Wherever a method is named below, the value is a machine-learned estimate of what it would give, not a calculation or measurement. Some random noise has been added.

The relaxed interfacial work of separation obtained with ML-predicted r2SCAN for the Sn(100)/RuSi(110) (caesium chloride structure) interface after the addition of Al at 1/3 monolayer coverage (remark: not checked against measurements) is 1.6 J/m2.
For a complex of Ga occupying one Si site and a single Cr interstitial at nearest-neighbour separation in SiGe, ordered as zinc blende (the real alloy is random), the pair binding energy (neutral charge states, negative if unbound) expected from ML-predicted HSE06 is about 1.5 eV.
Based on ML-predicted HSE06, the complex binding energy (sum of the two neutral formation energies minus that of the neutral pair) for a complex of a single Nb interstitial and As occupying one O site at nearest-neighbour separation in bixbyite Y2O3 is estimated at 4.17 eV.
What does ML-predicted HSE06 give for the total complex binding energy (summed formation energies of the neutral constituents minus that of the neutral cluster) of a dopant-vacancy complex of composition Bi2V in Ge? about 3.3 eV.
